# Values estimated by a neural network for materials that may not exist

We ran ML-r²SCAN+rVV10 on Rb6YSb3 (P21/m) and found that its net magnetization is 0.000 Bohr magnetons per atom.